# Machine-learning estimates for known or invented materials (not calculations)

1. Na$_{2}$Rh(MoO$_{4}$)$_{2}$·2H$_{2}$O (space group P$\bar{1}$): ML-r2SCAN meta-GGA effective mass of holes 8 m0
2. Pb$_{2}$LaTaO$_{6}$ (space group Fm$\bar{3}$m): ML-r2SCAN meta-GGA effective mass of holes 0.9 m0